# Predictions of a model fitted to DFT for materials that may not exist (not simulated directly)

Calculations on monoclinic Hf3Zr2Sc4Sn9 [No. 15] with ML-r²SCAN yield a formation enthalpy of -0.55 eV per atom.
With ML-r2SCAN+rVV10, we obtain for cubic Li3Mg28VSe32 [No. 215] a formation enthalpy of -1.36 eV per atom.